Predictions of a model fitted to DFT for known or invented materials.

ML-DD-RSH-CAM run on BiSrO2I (space group Pnma, No. 62), nitrogen substituting for oxygen (N_{O}) (remark: further charges may be stable) finished: transition level above valence band (0/-1) = 1.85 eV
ML-hybrid DFT (HSE06) run on CaMgSi (calcium magnesium silicide) (space group Pnma, No. 62), lithium substituting for magnesium (Li_{Mg}) (remark: further charges may be stable) finished: transition level above valence band (0/-1) = 0.00 eV
ML-r²SCAN with HSE06 band edges run on Ga4CdAs4Se (space group R3m, No. 160), germanium substituting for arsenic (Ge_{As}) (remark: further charges may be stable) finished: transition level above valence band (0/-1) = 0.06 eV
ML-r²SCAN+rVV10 with HSE06 band edges run on Ag2InAlTe4 (space group I-4), Zn on In's site (remark: further charges may be stable) finished: transition level above valence band (0/-1) = 0.03 eV
ML-DD-RSH-CAM run on IrK2O4 (space group C2/m, No. 12), nitrogen substituting for oxygen (N_{O}) (remark: further charges may be stable) finished: transition level above valence band (0/-1) = 3.03 eV
ML-r²SCAN with HSE06 band edges run on BaPbF4 (space group Cmc21), O on F's site (remark: further charges may be stable) finished: transition level above valence band (0/-1) = 1.82 eV
ML-hybrid DFT (HSE06) run on Y2SrSi3O10 (space group P-1, No. 2), nitrogen substituting for oxygen (N_{O}) (remark: further charges may be stable) finished: transition level above valence band (0/-1) = 2.60 eV
ML-r²SCAN with HSE06 band edges run on Bi2S6O21 (space group P-1, No. 2), nitrogen substituting for oxygen (N_{O}) (remark: further charges may be stable) finished: transition level above valence band (0/-1) = 1.98 eV
ML-DD-RSH-CAM run on GaP (gallium monophosphide) (space group P63mc, No. 186), lanthanum substituting for gallium (La_{Ga}) (remark: further charges may be stable) finished: transition level above valence band (0/-1) = 2.35 eV
ML-hybrid DFT (HSE06) run on RuSi15C16 (space group Cm, No. 8), ruthenium-on-silicon antisite (Ru_{Si}) (remark: further charges may be stable) finished: transition level above valence band (0/-1) = 1.47 eV
ML-r²SCAN+rVV10 with HSE06 band edges run on Al2K3Sb3 (space group P21/m, No. 11), aluminum interstitial (Al_{i}) (remark: further charges may be stable) finished: transition level above valence band (0/-1) = 1.18 eV
ML-DD-RSH-CAM run on BiF5 (space group I4/m), Mg on Bi's site (remark: further charges may be stable) finished: transition level above valence band (0/-1) = 4.74 eV